ML-r2SCAN+rVV10 with HSE06 band edges predicts that the C2/m CuAl(11-2)/P6_3/mmc MoTe2(0001) interface, fit 2 (remark: this method failed a lab check) has a ΦBn of 0.3 eV.
ML-r2SCAN+rVV10 predicts that a-(SiO2)0.5(ZnO)0.223(ZrO2)0.213(In2O3)0.064 (remark: a learned potential made the glass) has an elastic modulus of 86 GPa.
an ML model of the study of adsorption in HSE06 (starting from r2SCAN's structures) gives BaNiGa (001) in P4/nmm a HSE06 adsorption energy of CO of -0.9 eV.
ML-r2SCAN+rVV10 predicts that BaMnAsF (100) in P4/nmm (from the bulk band edges) has an ionisation energy of 3.5 eV.
ML-r2SCAN with HSE06 band edges gives a Ni3Si/Ga2AsSb(001) Schottky junction (remark: this method failed a lab check) a ΦBn of 0.2 eV.
ML-r2SCAN+rVV10 gives AgMg(110) on TiO2-ended SrTiO3(001) (cubic perovskite structure) (remark: this method failed a lab check) a reversible work per unit area to separate the interface into two free surfaces of 1.4 J m-2.
ML-DFT (r2SCAN) predicts that LiCaAlF6 in P312 has an incompressibility of 75 GPa.
ML-r2SCAN+rVV10 gives C3H9Cl2N5 in P-1 a conduction-band effective mass of 5 m0.